Surrogate-model predictions

compound; case; functional; remark; location of ε(-2/-3) above the valence band edge [eV]
ferroelectric orthorhombic HfO2; oxygen in place of one hafnium atom beside aluminum replacing a hafnium atom; estimated HSE06; shallow levels aren't counted; 3.42